| compound | space group | system | theory | remark | result |
|---|---|---|---|---|---|
| Fm-3m PbTe(100) on Fddd BaAu2P4(001) | - | - | ML-r2SCAN+rVV10 with HSE06 band edges | - | band offset VBM(PbTe) − VBM(BaAu2P4) -0.08 eV |
| Ga8As7P | F-43m | phosphorus vacancy | ML-r2SCAN+rVV10 with HSE06 band edges | further charges may be stable | (0/+) CTL above the VBM 0.72 eV |
| melt-quenched amorphous (GeO2)0.781(Y2O3)0.183(TiO2)0.036 | - | - | an ML model of a learned potential | - | volumetric mass density 4.11 g cm⁻³ |
| Mg3B6C8 | P21 | hydrogen interstitial | ML-HSE06 hybrid DFT | further charges may be stable | (0/+) CTL above the VBM 1.12 eV |
| melt-quenched amorphous (SiO2)0.776(Bi2O3)0.093(GeO2)0.131 | - | - | ML-r2SCAN+rVV10 | a learned potential made the glass | volumetric mass density 3.48 g cm⁻³ |
| TlLaW2O8 | C2/c | - | ML-r2SCAN+rVV10 | - | rigidity modulus 41.8 GPa |
| BaSn2O5 | C2 | - | ML-r2SCAN, quasi-harmonic to first order | - | average linear CTE at 300 K (r2SCAN) 8.1 ppm/K |
| Tl2HgGeTe4 | I-42m | - | ML-r2SCAN+rVV10 | - | r2SCAN-BTE orientationally averaged lattice thermal conductivity at 300 K in the isotopically pure limit 0.34 W/(m K) |
| Cu3Au(111)–1L-BiOBr interface | - | - | ML-r2SCAN+rVV10 | - | work of separation without relaxation 0.41 J/m2 |
| Na2GeS3 | P21/c | interstitial sodium (Na_i) diffusion, ion charge: 2, path: the easiest | ML-HSE06 on a learned potential's paths | - | migration barrier Em 0.26 eV |
| tetragonal Tb2O2Te(101) grown on hexagonal CdSe(10-10) | - | - | ML-r2SCAN+rVV10 with HSE06 band edges | 4f levels left out | band offset VBM(Tb2O2Te) − VBM(CdSe) 0.91 eV |
| Mg2HgTeSe2 | Cmc21 | magnesium diffusion via vacancies, ion charge: 2, path: the easiest | ML-HSE06 on a learned potential's paths | - | migration barrier Em 0.70 eV |
| LiAgAl2S4 | Pc | - | ML-r2SCAN meta-GGA | - | mh 2.84 m0 |
| LiScPt2O4 | P-4 | temperature: 300 | ML-r2SCAN meta-GGA | - | r2SCAN-BTE orientationally averaged lattice thermal conductivity at 300 K in the isotopically pure limit 10.5 W/(m K) |
| BrO2F | P212121 | (001) surface, from the bulk band edges | ML-HSE06 hybrid DFT | - | IP 9.50 eV |
| Ca2MgCu3 | R-3m | - | ML-r2SCAN meta-GGA | - | resistivity ρ at 300 K 10.0 μΩ·cm |
| tetragonal FePd(101)/cubic TiN(100) | - | - | ML-r2SCAN+rVV10 | this method failed a lab check | work of separation 2.24 J/m2 |
| Si28H8F10Te4 | P-1 | - | ML-r2SCAN+rVV10 | - | E_form -0.79 eV per atom |
| CaIn2Te4 | P2/m | at 300 K | ML-r2SCAN+rVV10 | - | monoisotopic lattice thermal conductivity 1.99 W/(m K) |
| Pm2GeS5 | P21/c | - | ML-r2SCAN meta-GGA | - | incompressibility 62 GPa |
| PbHfO3/KNbO3 on SrTiO3(001) | - | - | an ML model of a dielectric-dependent hybrid+SOC | this method failed a lab check | band offset CBM(KNbO3) − CBM(PbHfO3) -1.00 eV |
| PdVSe4 | P63/mmc | - | ML-DFT (PBEsol) | - | incompressibility 45.7 GPa |
| MgHf4Rh5 | R3 | - | ML-r2SCAN meta-GGA | - | intraband plasma frequency 3.55 eV |
| In0.8125Al0.1875As0.75Sb0.25/MgS0.125Se0.875 on GaAs0.375Sb0.625(001) | - | - | ML-HSE06+SOC | this method failed a lab check | band offset CBM(MgS0.125Se0.875) − CBM(In0.8125Al0.1875As0.75Sb0.25) 0.88 eV |
| Ca2IrTiO6(11-2) slab | P-1 | - | ML-r2SCAN meta-GGA | - | specific surface energy 1.41 J/m2 |
| Ba3MgPdO6 | R-3c | - | ML-r2SCAN meta-GGA | - | predicted band-gap energy 2.51 eV |
| Mg3CdGa8O16 | P2 | Cl on O's site | ML-HSE06 hybrid DFT | further charges may be stable | (0/+) CTL above the VBM 4.18 eV |
| KBaF3 | Pnma | yttrium at the barium position, in the growth that favours it most | ML-r2SCAN with HSE06 band edges | further charges may be stable | formation energy ΔEf with the Fermi level at the center of the bandgap -2.28 eV |
| amorphous Al40Sr38Sb22 oxide | - | - | ML-HSE06 hybrid DFT | a learned potential made the glass | predicted Eg (with band tails) 4.46 eV |
| Rh(100)–1L-PbI2 interface | - | - | ML-r2SCAN+rVV10 with HSE06 band edges | this method failed a lab check | n-type SBH 1.19 eV |
| In0.5Al0.25Ga0.25As/GaSb0.875P0.125 heterojunction, strained to InP (001) | - | - | ML-HSE06+SOC | this method failed a lab check | band offset VBM(In0.5Al0.25Ga0.25As) − VBM(GaP0.125Sb0.875) -0.84 eV |
| amorphous Mo43Li32P25 oxide | - | - | ML-r2SCAN+rVV10 | a learned potential made the glass | tensile modulus 47.4 GPa |